A fitted model's guesses for known or invented materials.

compound; symmetry; method; estimated Eg^dir (with SOC) [eV]
Hf2Y2O5Te2; I4/mmm, no. 139; ML-HSE06; 1.67
TaRb3Te2S2; R-3, no. 148; ML-HSE06; 2.61
ZrF4·3H2O; P-1; ML-r2SCAN+rVV10; 6.26
ZnHg2S3; Cmc21, no. 36; ML-HSE06; 1.22
Pb5CaK3F15; P312, no. 149; ML-r²SCAN; 4.21
TaZr6GdO16; I-4m2, no. 119; ML-r²SCAN; 4.30
AuAgSi2Se4; I-4, no. 82; ML-HSE06; 1.68
Ga2BeSe4; I-4, no. 82; ML-r2SCAN+rVV10; 2.20
Hf4La4O11; Pm, no. 6; ML-HSE06; 1.15
ThAgRbSe3; Cmcm, no. 63; ML-r2SCAN+rVV10; 2.32
InTl2ULi5As2O13; Pmmn, no. 59; ML-r²SCAN; 1.99
BaAgSF; P4/nmm; ML-GW (G0W0@r2SCAN); 2.87